Surrogate-model predictions

Calculations on a FeNi3 (100) (Pm-3m)/VIr3 (100) (Pm-3m) junction with surrogate r²SCAN+rVV10 yield a W_sep of 5.9 J/m2. With surrogate r²SCAN+rVV10, we obtain for a CoGa (111) (Pm-3m)/LaNi2 (110) (Fd-3m) junction a W_sep of 3.8 J/m2. Calculations on an Al (111) (Fm-3m)/Ba2ZrS4 (001) (I4/mmm) junction with surrogate r²SCAN+rVV10 (remark: this method failed a lab check: work of separation) yield a W_sep of 0.8 J/m2. Calculations on F-43m ThNiSn(110) on Pnma SrSnO3(001) with surrogate r²SCAN+rVV10 yield a W_sep of 2.5 J/m2. Calculations on P-62m Pd2Ge(10-10) on Fm-3m LaSe(100) with surrogate r²SCAN+rVV10 yield a W_sep of 2.1 J/m2. Calculations on a Ti2Se (100) (Pnnm)/Sn (101) (I41/amd) junction with surrogate r²SCAN+rVV10 yield a W_sep of 2.4 J/m2. Calculations on a W (110) (Pm-3n)/Co2Si (001) (Pnma) junction with surrogate r²SCAN+rVV10 yield a W_sep of 5.2 J/m2. With surrogate r²SCAN+rVV10, we obtain for a HfMo2 (110) (Fd-3m)/Cr2O3 (01-12) (R-3c) junction (remark: this method failed a lab check: work of separation) a W_sep of 3.3 J/m2.